Surrogate-model predictions

rhombohedral LaAlO3 [R-3c], S on O's site next to interstitial C; ML-predicted HSE06; association energy for S_O(0) + C_i(0) → S_O–C_i(0) 0.51 eV
bixbyite Sc2O3, Sc vacancy paired with a Co_i interstitial; ML-HSE06; binding energy (positive if they attract) (v_Sc(0) + Co_i(+2) → v_Sc–Co_i(+2)) 2.36 eV
theta-Al2O3, F on O's site next to interstitial Mn; estimated HSE06 (remark: shallow levels aren't counted); transition level for 0/-1 relative to the VBM 5.86 eV
monoclinic HfO2, Ba_Hf-C_Hf complex; estimated HSE06; binding energy of the complex formed via Ba_Hf(-2) + C_Hf(-2) → Ba_Hf–C_Hf(-4) 0.5 eV
Ti, B on the Ti site paired with a Ti vacancy, hcp; ML-estimated r2SCAN; migration enthalpy 1.1 eV
monoclinic Ga2O3, complex of the Ca_Ga substitutional defect and Na occupying one Ga site at nearest-neighbour separation; estimated HSE06; binding energy (positive if they attract) (Ca_Ga(0) + Na_Ga(0) → Ca_Ga–Na_Ga(0)) 1.07 eV
CuAu-I ordered InGaAs2 [P-4m2], K on In's site next to Re on In's site, an ordered alloy; surrogate HSE06; pair binding energy at total charge 0 1.03 eV
Y2O3 [Ia-3], vacancy-mediated manganese diffusion, bixbyite, on Y's site, paired with a vacancy of Y, charge -4; ML-r2SCAN; rate-limiting migration barrier 2.2 eV
ordered zinc-blende GeSi, vanadium diffusing interstitially, q = +1; estimated r²SCAN; migration barrier 1.11 eV
wurtzite AlN, Ta at an Al site beside a B_Al substitution; ML-HSE06; complex binding energy, B_Al(0) + Ta_Al(-2) → B_Al–Ta_Al(-2) 0.73 eV
baddeleyite (ZrO2), Zn at a site normally held by Zr as a nearest neighbour of Nb on the Zr sublattice; estimated HSE06; charge-conserving binding energy for Nb_Zr(+1) + Zn_Zr(0) → Nb_Zr–Zn_Zr(+1) 0.25 eV
Si2N2O [Cmc21], migration of interstitial Mo, orthorhombic, charge 0; ML-predicted HSE06; long-range migration barrier 0.55 eV
wurtzite GaN, germanium in place of one gallium atom next to a zirconium atom occupying a gallium site; ML-estimated HSE06 (remark: shallow levels aren't counted); +2/+1 ionization level above the VBM 3.16 eV
α-quartz GeO2, complex of Se on the O sublattice and Mg substituting for Ge at nearest-neighbour separation; ML-predicted HSE06; reaction energy gain for Mg_Ge(-1) + Se_O(0) → Mg_Ge–Se_O(-1) 1.58 eV
wurtzite BeO [P63mc], nearest-neighbour configuration of the F_i defect and one Nb atom in place of a host Be atom; ML-HSE06 (remark: shallow levels aren't counted); transition level above valence band (0/-1) 7.37 eV
germanium, C_i interstitial beside Te on the Ge site; estimated HSE06 (remark: shallow levels aren't counted); ε(+2/+1) above the valence band maximum 0.2 eV
4H-SiC [P63mc], substitutional Ag on the Si sublattice next to P substituting for C; ML-predicted HSE06; binding energy (positive if they attract) (Ag_Si(0) + P_C(+1) → Ag_Si–P_C(+1)) 0.45 eV
α-quartz SiO2 [P3221], C_Si substitution beside a Be_Si substitution; ML-predicted HSE06; pair binding energy for a Fermi level at mid-gap 0.34 eV
HfZrO4 [Pc], Sr_Zr-V_Zr pair, an ordered alloy; ML-estimated HSE06; binding energy, neutral complex from neutral partners 1.73 eV
SnO, mobile interstitial Hf [0], tetragonal; ML-estimated r2SCAN; diffusion barrier 1.19 eV
2H-WSe2, As on W's site next to Ti on W's site; estimated HSE06 (remark: shallow levels aren't counted); position of the -1/-2 level above the VBM 0.98 eV
rutile SnO2, nearest-neighbour pair of a single Ge atom replacing Sn and substitutional Hf on the Sn site; estimated HSE06; pair binding energy for a Fermi level at the conduction band's bottom 0.06 eV
hexagonal La2O3 [P-3m1], nearest-neighbor pair of a F atom at an interstitial site and substitutional I on the O sublattice; estimated HSE06; binding energy (positive if they attract) (between neutral defects) 4.5 eV
crystalline InGaZnO4, with Ga and Zn ordered in rows, empty O lattice site next to one O atom in place of a host In atom; estimated HSE06; binding energy (positive if they attract) (O_In(-1) + v_O(+1) → O_In–v_O(0)) 1.96 eV
diamond cubic Si [Fd-3m], Ag on Si's site next to vanadium (V, which isn't a vacancy) on Si's site; ML-HSE06; binding energy E_b for Fermi level in the middle of the gap (energy cost of separating the pair) 1.4 eV
carbon [#227], interstitial vanadium diffusion, diamond-cubic, charge state +2; ML-r2SCAN meta-GGA; migration barrier 1.6 eV
ZnO, B interstitial, q = +1, wurtzite; estimated r2SCAN; migration barrier 1.07 eV
β-Si3N4, magnesium atom occupying a silicon site beside a C_Si substitution; ML-predicted HSE06; binding energy (positive if they attract) (C_Si(0) + Mg_Si(-1) → C_Si–Mg_Si(-1)) 1.2 eV
2H-WS2 [P63/mmc], complex of Zn at a W site and interstitial F; ML-predicted HSE06; Fermi-level-dependent binding energy at the conduction band's bottom -1.14 eV
anatase TiO2 [I41/amd], Ni_Ti-Sr_Ti pair; ML-HSE06; complex binding energy, Ni_Ti(0) + Sr_Ti(0) → Ni_Ti–Sr_Ti(0) 0.75 eV
zinc-blende GaSb [F-43m], substitutional F on the Sb sublattice paired with an In atom occupying a Ga site; estimated HSE06; complex binding energy for total charge 0 0.61 eV